{"compound": "LiInGe (lithium indium germanide)", "space_group": "F-43m, no. 216", "system": "substitutional B on the Ge site", "method": "ML-HSE", "remark": "further charges may be stable", "acceptor level (-/0) above E_v [eV]": 0.00}
{"compound": "MgCuP2O7", "space_group": "C2, no. 5", "system": "temperature: 300 K", "method": "ML-r2SCAN+U", "isotopically pure lattice thermal conductivity [W/mK]": 2.68}
{"compound": "NbO5As", "space_group": "Pnma, no. 62", "method": "ML-r2SCAN+rVV10", "predicted bandgap energy [eV]": 3.15}
{"compound": "GaAs0.625P0.125Sb0.25–GeSn (Sn fraction 0.125) heterointerface, coherently strained to (001)-oriented Si0.75Ge0.25", "method": "ML-HSE06 + spin-orbit coupling", "remark": "this method failed a lab check", "band offset CBM(Ge0.875Sn0.125) − CBM(GaAs0.625P0.125Sb0.25) [eV]": -0.16}
{"compound": "NbCrN on GaN(0001)", "method": "ML-r2SCAN with HSE06 band edges", "remark": "this method failed a lab check", "electron Schottky barrier [eV]": 0.71}
{"compound": "crystalline Mo3ZrN4/ZrO2 interface", "method": "ML-r²SCAN", "remark": "a learned potential made the glass", "unrelaxed W_ad [J/m2]": 2.47}
{"compound": "InNbO3 (indium niobium oxide)", "space_group": "R-3, no. 148", "system": "neutral O vacancy defect, O-rich", "method": "ML-r2SCAN+rVV10", "ΔE_f [eV]": 5.62}
{"compound": "Nb-Pt-Ni-Sn compound Nb2PtNiSn2", "space_group": "P21, no. 4", "method": "ML-r²SCAN", "electronic contribution to the dielectric constant": 24.6}
{"compound": "amorphous Sn65Lu24P11 oxide", "method": "ML-r2SCAN+rVV10", "remark": "a learned potential made the glass", "elastic modulus [GPa]": 110}
{"compound": "InGeSiAs", "space_group": "I212121, no. 24", "method": "ML-r²SCAN", "hole eff. mass [m₀]": 0.279}
{"compound": "Au(111) on Ta2C(01−11) (anti-CdI2 structure)", "method": "ML-r2SCAN+rVV10", "remark": "this method failed a lab check", "separation work [J/m2]": 3.04}
{"compound": "BTaO4", "space_group": "P21/c, no. 14", "system": "substitutional Pt on the Ta site, under the most favorable growth conditions for the defect", "method": "ML-r2SCAN with HSE06 band edges", "remark": "further charges may be stable", "defect formation energy with E_F halfway between the VBM and CBM [eV]": 1.72}